According to ML-r2SCAN, orthorhombic Cu6 Pd6 Sc1 (Immm, no. 71) has a bare plasma frequency ω_pl of 4.45 eV. At the ML-r2SCAN level, tetragonal As5 S2 Y2 (P4/mbm, no. 127) shows a bare plasma frequency ω_pl of 5.01 eV. At the ML-r2SCAN, from the Fermi surface level, SrAl4 (I4/mmm) shows a direction-averaged plasma frequency of 4.33 eV. At the ML-r2SCAN level, rhombohedral Pd3 Sb1 Sr2 (R-3m, no. 166) shows a bare plasma frequency ω_pl of 4.33 eV. At the ML-r2SCAN level, LiZrCo4 (F-43m) shows a bare plasma frequency ω_pl of 4.00 eV. According to ML-r2SCAN, from the Fermi surface, monoclinic Cu1 Fe5 N4 (C2/m, no. 12) has a direction-averaged plasma frequency of 1.96 eV. At the ML-r2SCAN, from the Fermi surface level, rhombohedral Ca1 In1 La2 O6 (R3, no. 146) shows a direction-averaged plasma frequency of 0.83 eV. At the ML-r2SCAN level, monoclinic Fe1 Ni4 Pt3 (C2/m, no. 12) shows a bare plasma frequency ω_pl of 5.53 eV. At the ML-r2SCAN level, tetragonal Fe2 Ga4 La1 Sr1 (P4/mmm, no. 123) shows a bare plasma frequency ω_pl of 2.75 eV. At the ML-r2SCAN level, orthorhombic As1 N1 Ni2 Y1 (Cmcm, no. 63) shows a bare plasma frequency ω_pl of 3.28 eV. According to ML-r2SCAN, cubic Al1 Hf1 Ni1 Rh1 (F-43m, no. 216) has a bare plasma frequency ω_pl of 2.70 eV. According to ML-r2SCAN, orthorhombic Be2 Ni3 Si4 (Cmcm, no. 63) has a bare plasma frequency ω_pl of 4.57 eV. At the ML-r2SCAN level, hexagonal Au3 Ir1 Pt2 Sc3 (P-62m, no. 189) shows a bare plasma frequency ω_pl of 3.75 eV. At the ML-r2SCAN level, monoclinic Co2 Ga1 La8 Mn2 Si8 Sn1 (C2/m, no. 12) shows a bare plasma frequency ω_pl of 1.35 eV. According to ML-r2SCAN, cubic Co1 Nd1 Si1 (P213, no. 198) has a bare plasma frequency ω_pl of 1.86 eV. According to ML-r2SCAN, tetragonal Ga8 N1 Zn2 (P4/mmm, no. 123) has a bare plasma frequency ω_pl of 7.30 eV. According to ML-r2SCAN, Pd6Au5As (Cmmm) has a bare plasma frequency ω_pl of 4.53 eV. According to ML-r2SCAN+rVV10, In8Fe3Te18As6Pd15 (P-6m2) has a bare plasma frequency ω_pl of 1.94 eV. According to ML-r2SCAN, TiRhIrGe (I-4m2) has a bare plasma frequency ω_pl of 2.66 eV. At the ML-r2SCAN level, orthorhombic Al2 Au4 Ge2 Y3 (Immm, no. 71) shows a bare plasma frequency ω_pl of 3.48 eV. At the ML-r2SCAN level, La4HfAs5 (Immm) shows an unscreened plasma frequency ω_p from the r²SCAN functional of 2.63 eV. At the ML-r2SCAN level, cubic Pd1 Sn1 U1 (F-43m, no. 216) shows a bare plasma frequency ω_pl of 0.64 eV. At the ML-r2SCAN level, rhombohedral Al2 Ga1 Pd1 Sc4 (R-3m, no. 166) shows a bare plasma frequency ω_pl of 3.32 eV. At the ML-r2SCAN level, monoclinic Ir2 La4 Rh1 (C2/m, no. 12) shows a bare plasma frequency ω_pl of 3.19 eV.